# Output of a DFT surrogate (not simulated directly)

Compound	Symmetry	System	Functional	Remark	Result
Li<sub>2</sub>B<sub>5</sub>C<sub>2</sub>N<sub>3</sub>	C222<sub>1</sub>	-	ML-r2SCANh	-	estimated VBM–CBM gap 2.33 eV
Mg<sub>3</sub>Cd<sub>8</sub>HgTe<sub>12</sub>	P1	-	ML-HSEsol	-	heat of formation -0.63 eV atom⁻¹
RuFe<sub>3</sub>As<sub>8</sub>Ga<sub>4</sub>	R-3m	-	ML-DFT-r2SCAN	-	bulk modulus B 90 GPa
RhGa on Si(110)	-	-	ML-r2SCAN with HSE06 band edges	this method failed a lab check	Schottky barrier to the conduction band 0.62 eV
Cs<sub>2</sub>Y<sub>3</sub>H<sub>2</sub>PtC<sub>3</sub>	P3m1	-	ML-DFT-PBEsol	-	ρ(300 K) 45.1 uOhm cm
CuGaGeP<sub>3</sub>	P2	-	ML-r2SCAN+rVV10	-	unscreened plasma frequency 3.27 eV
FrCdP	P4/nmm	-	ML-DFT-HSE06	-	estimated VBM–CBM gap 0.92 eV
FrVP<sub>2</sub>S<sub>7</sub>	C2	-	ML-r2SCAN+rVV10	-	m<sub>e</sub>* 12.3 m_e
BaO6Ti2Zn(010) slab	C2/c, No. 15	from the bulk band edges	ML-DFT-HSE06	-	IP 6.88 eV
BaCaSn	Pnma	C at an interstitial site	an ML model of the study of a defect (r2SCAN, against HSE06's band edges)	further charges may be stable	defect formation energy (DFE) with E<sub>F</sub> at the center of the band gap, under defect-favoring growth conditions 2.29 eV
SiO<sub>2</sub>-Sc<sub>2</sub>O<sub>3</sub>-MgO glass (molar ratio 58.6:27.4:14)	-	-	an ML model of a learned potential	-	dens. 2.98 g cm⁻³
NaSc17Ir6O36	P1	-	ML-DFT-r2SCAN	-	bulk modulus B 186 GPa
BaSr<sub>4</sub>InAl<sub>5</sub>	P-6m2	neutral Ba-site vacancy, Ba-rich	ML-DFT-r2SCAN	-	E<sub>f</sub> 1.90 eV
CuZn on CdZnTe2(110)	-	-	ML-r2SCAN with HSE06 band edges	this method failed a lab check	Schottky barrier to the conduction band 0.60 eV
C10H13ClB2O3S	P21	-	ML-r2SCAN+rVV10	-	m<sub>e</sub>* 5.7 m_e
ordered Zr<sub>3</sub>Ta<sub>0.6</sub>Nb<sub>0.4</sub>O	P4/m	-	ML-DFT-r2SCAN	-	heat of formation -1.15 eV atom⁻¹
Hf<sub>4</sub>NbZn<sub>5</sub>	I4/m	(100) slab	ML-DFT-r2SCAN	-	vacuum work function 4.06 eV
Sc<sub>12</sub>CoTcBi<sub>2</sub>P	P1	-	ML-DFT-r2SCAN	-	bulk modulus B 72 GPa
Zr<sub>2</sub>VNi<sub>3</sub>	R-3m	-	ML-DFT-r2SCAN	-	bulk modulus B 167 GPa
SrAu<sub>2</sub>O<sub>4</sub>	I4<sub>1</sub>/a	H at an interstitial site	ML-r2SCAN with HSE06 band edges	further charges may be stable	(−/0) acceptor level above the valence band 2.63 eV
ordered In<sub>0.2</sub>Al<sub>0.8</sub>Sb	I-4	-	ML-DFT-r2SCAN	-	electronic contribution to the dielectric constant from r2SCAN 10.8
InGeSe	P2/m	(10-1) surface	ML-r2SCAN+rVV10	-	IP 5.18 eV
junction between BaHf<sub>0.5</sub>Ti<sub>0.5</sub>O<sub>3</sub> and Sr<sub>0.5</sub>Pb<sub>0.5</sub>HfO<sub>3</sub>, coherently strained to (001)-oriented BaSnO<sub>3</sub>	-	-	an ML model of a dielectric-dependent hybrid+SOC	this method failed a lab check	conduction band offset of the second layer with respect to the first layer 0.99 eV
Zr<sub>2</sub>CuGe<sub>2</sub>	C2/m	(111) slab	ML-DFT-PBEsol	-	surface energy per unit area 1.79 J/m²
junction between AlGaSb (Al fraction 0.25) and AlGaSb (Al fraction 0.6875), coherently strained to (001)-oriented In<sub>0.6875</sub>Ga<sub>0.3125</sub>As	-	-	ML-HSE06+SOC	this method failed a lab check	valence band offset of the first layer with respect to the second layer 0.19 eV
Tl<sub>2</sub>SiS<sub>3</sub>	P-1	In incorporated on the Si sublattice, in the growth that favours it most	ML-r2SCAN+rVV10 with HSE06 band edges	further charges may be stable	ΔH<sub>f</sub> (E<sub>F</sub> = E<sub>VBM</sub> + E<sub>g</sub>/2) 0.27 eV
β-Al0.75Ga1.25O3/β-Al1.25Ga0.75O3 on β-Al0.5Ga1.5O3(001)	-	-	an ML model of a dielectric-dependent hybrid+SOC	this method failed a lab check	valence band offset of the first layer with respect to the second layer 0.14 eV
Mg<sub>3</sub>V<sub>2</sub>O<sub>8</sub>	R-3m	S incorporated on the O sublattice, in the growth that favours it most	ML-r2SCAN with HSE06 band edges	further charges may be stable	ΔH<sub>f</sub> (E<sub>F</sub> = E<sub>VBM</sub> + E<sub>g</sub>/2) 2.24 eV
MgBeSeS	R3m	-	ML-r2SCAN+rVV10	-	bulk modulus B 68 GPa
Gd<sub>11</sub>Nb<sub>4</sub>TcO<sub>28</sub>	P1	-	ML-DFT-HSE06	-	estimated VBM–CBM gap 2.57 eV
NiGa<sub>2</sub>	Fm-3m	-	ML-DFT (LDA)	-	estimated VBM–CBM gap 0.00 eV
ReAg<sub>2</sub>I<sub>6</sub> bilayer	-	-	ML-r2SCAN+rVV10	this method failed a lab check	work of adhesion 0.245 J/m²